Machine-learning estimates, not calculations

formula & functional & remark & work of separation W$_{sep}$ [J m⁻²] \\
\hline
Ru$_2$B$_3$(10$\bar{1}$2)/ZnSnAs$_2$(101) stack & estimated r2SCAN+rVV10 & this method failed a lab check: work of separation & 2 \\
Ti(0001)/polar orthorhombic hafnia-structured HfO$_2$(100) & estimated r2SCAN+rVV10 & this method failed a lab check: a work of adhesion's change between two substrates & 3.08 \\
BaMoO$_3$(111)/LuPO$_4$(110) stack & estimated r2SCAN+rVV10 & this method failed a lab check: work of separation & 1.7 \\
TiSi$_2$(010) (Fddd)/tetragonal MoO$_2$(101) stack & estimated r2SCAN+rVV10 & - & 2.37 \\
I4/mmm Pt2Si(100) on Pm-3m YbIn(100) & estimated r2SCAN+rVV10 & - & 3.07 \\
NiSi$_2$(111)/α-W(111) stack & estimated r2SCAN+rVV10 & - & 4.2 \\
Fm-3m Ir(100) on I-4 Cu2ZnSnS4(100) & estimated r2SCAN+rVV10 & this method failed a lab check: work of separation & 2.9 \\
Fe(111)/ThOTe(001) stack & estimated r2SCAN+rVV10 & this method failed a lab check: work of separation & 1.14 \\
YGa$_2$(10$\bar{1}$1)/NdGa$_2$(0001) stack & estimated r2SCAN+rVV10 & - & 2.18 \\
Ba$_3$GeO(010)/NaInS$_2$(10$\bar{1}$4) stack & estimated r2SCAN+rVV10 & - & 0.7 \\
CaIn$_2$P$_2$(0001)/trigonal La$_2$O$_3$(01$\bar{1}$1) stack & estimated r2SCAN+rVV10 & - & 1.33 \\
MnPt(101)/B$_6$O(0001) stack & estimated r2SCAN+rVV10 & this method failed a lab check: work of separation & 3.28 \\